Rough figures, taken from calculations and perturbed at random

HZO in Pc, yttrium at the hafnium position adjacent to yttrium at the zirconium position (Y_Hf–Y_Zr), ordered mixed crystal / approximate HSE (remark: the host may rearrange around Y_Hf–Y_Zr(+1)) / trap level E_t − E_v (+/0) 1.04 eV
cadmium telluride, diffusion of interstitial helium, charge state 0 / approximate r²SCAN / 3D migration barrier 0.28 eV
beta-silicon nitride, carbon at the nitrogen position adjacent to oxygen in an interstitial position (C_N–O_i) / approximate HSE (remark: the host may rearrange around C_N–O_i(-3); the host may rearrange around O_i(-2)) / association energy (energy released on pairing) for C_N^- + O_i^2- → (C_N-O_i)^3- -0.59 eV
gallium arsenide, silicon at the gallium position adjacent to silicon at the gallium position (Si_Ga–Si_Ga) / approximate HSE / association energy (energy released on pairing) for E_F at the VBM -0.29 eV
monoclinic gallium oxide, magnesium at the gallium position adjacent to magnesium at the gallium position (Mg_Ga–Mg_Ga) / approximate HSE / trap level E_t − E_v (0/-) 0.77 eV
hcp titanium in P63/mmc, titanium-vacancy-assisted migration of titanium-site platinum / approximate r²SCAN / migration barrier within the (0 0 1) plane 1.5 eV
α-quartz silica in P3221, carbon at the silicon position adjacent to sodium in an interstitial position (C_Si–Na_i) / approximate HSE (remark: the host may rearrange around C_Si–Na_i(-1); C_Si–Na_i can rearrange into a lower defect) / trap level E_t − E_v (0/-) 5.57 eV
4H-silicon carbide in P63mc, carbon-on-silicon antisite adjacent to magnesium at the silicon position (C_Si–Mg_Si) / approximate HSE / trap level E_t − E_v (+/0) 0.53 eV
monoclinic hafnium oxide, yttrium at the hafnium position (Y_Hf) / approximate HSE / trap depth E_c − E_t (0/-) 4.86 eV
Sc2O3 in Ia-3, Cl migration by the vacancy mechanism, bixbyite, on O's site, paired with a vacancy of O, charge +3 / approximate HSE / 3D migration barrier 2.05 eV
monoclinic zirconia, gallium at the zirconium position adjacent to scandium at the zirconium position (Ga_Zr–Sc_Zr) / approximate HSE (remark: the host may rearrange around Ga_Zr–Sc_Zr(0)) / trap level E_t − E_v (0/2-) 1.43 eV
gallium nitride, magnesium at the gallium position adjacent to beryllium in an interstitial position (Mg_Ga–Be_i) / approximate HSE / association energy (energy released on pairing) for Mg_Ga^- + Be_i^2+ → (Mg_Ga-Be_i)^+ 0.86 eV